Predictions of a model fitted to DFT for possibly hypothetical materials (not first-principles results).

We ran ML-r2SCAN on the Y-Sc-Pd-Rh compound YScPdRh (F4̄3m) and found that its wavelength (dip in reflectance) is 426 nm.
We ran ML-r2SCAN on LaScCu2As4 (P4mm) and found that its wavelength (dip in reflectance) is 519 nm.
When La₂Rh₂Si₂O (I4/mmm) is calculated with ML-r2SCAN, the wavelength (dip in reflectance) is 507 nm.
We ran ML-r2SCAN on the Ni-Pd-Ga compound NiPd₈Ga₂ (C2/m) and found that its wavelength (dip in reflectance) is 501 nm.